cubic PbSe(110) deposited on columbite CaNb2O6(010), lattice match 2 by ML-r2SCAN+rVV10 => interface dipole potential -0.3 eV
spinel Mg2GeO4(111) deposited on orthorhombic LaInO3(110) by ML-r2SCAN+rVV10 => interface dipole potential 0.7 eV
monoclinic NbTe2(10-1) deposited on α-BiTaO4(010) by ML-r2SCAN+rVV10 => interface dipole potential 0.3 eV
tetragonal TiAlN2(001) [rock salt (100)] deposited on cubic ZnTiO3(100) by ML-r2SCAN+rVV10 => interface dipole potential -2.1 eV
Imma MgB7(011) on Fm-3m Rb2S(110) by ML-r2SCAN+rVV10 => interface dipole potential 3.1 eV
orthorhombic SrCO3(001) deposited on γ-Sr2GeSe4(010) by ML-r2SCAN+rVV10 => interface dipole potential -1.1 eV
tetragonal Nb5Se4(100) deposited on triclinic In4Sn3O12(001) by ML-r2SCAN+rVV10 => interface dipole potential -1.0 eV
R-3m HgIn(01-12) on P21/m V2O5(001) by ML-r2SCAN+rVV10 => interface dipole potential -3.4 eV
M-LiTa3O8(110) deposited on tetragonal SrAu2O4(100) by ML-r2SCAN+rVV10 => interface dipole potential 0.9 eV
cubic MgPd(100) deposited on TiO2(101) (I4_1/amd) by ML-r2SCAN+rVV10 => interface dipole potential -1.0 eV
monoclinic ZrTe3(001) deposited on rhombohedral Ba2BiSbO6(11-20) by ML-r2SCAN+rVV10 => interface dipole potential 0.1 eV
orthorhombic PdF4(110) deposited on cubic ZrO2(110) by ML-r2SCAN+rVV10 => interface dipole potential 3.5 eV
P63mc AlN(10-10) on Fm-3m Na2Te(111) by ML-r2SCAN+rVV10 => interface dipole potential 1.5 eV
hexagonal TaSi2(10-10) deposited on antifluorite K2S(111) by ML-r2SCAN+rVV10 => interface dipole potential 3.0 eV
hcp Os(10-10) deposited on trigonal GeO2(10-10) by ML-r2SCAN+rVV10 => interface dipole potential -1.2 eV
cubic NaCl(100) deposited on rhombohedral CuRhO2(10-14) by ML-r2SCAN+rVV10 => interface dipole potential -1.3 eV
orthorhombic PdS2(001) deposited on cubic PbTe(110) by ML-r2SCAN+rVV10 => interface dipole potential 0.2 eV
η′-Cu6Sn5(110) deposited on rhombohedral ZnPtF6(01-12) by ML-r2SCAN+rVV10 => interface dipole potential -2.6 eV
orthorhombic Na3AgO2(011) deposited on cubic Ge(110), lattice match 3 by ML-r2SCAN+rVV10 => interface dipole potential -2.7 eV
cubic LiCl(100) deposited on γ-Bi2MoO6(100) by ML-r2SCAN+rVV10 => interface dipole potential -0.3 eV
wurtzite-stannite Cu2MgSiSe4(010) deposited on hexagonal WSe2(0001) by ML-r2SCAN+rVV10 => interface dipole potential 0.0 eV
Pnma MoGe2(001) on C2/c Y2SiO5(10-1) by ML-r2SCAN+rVV10 => interface dipole potential 0.7 eV
β-BaO2H2(10-1) deposited on trigonal CaMg2N2(0001) by ML-r2SCAN+rVV10 => interface dipole potential -1.0 eV
rhombohedral YOF(0001) deposited on tetragonal CuGaTe2(103) by ML-r2SCAN+rVV10 => interface dipole potential -0.7 eV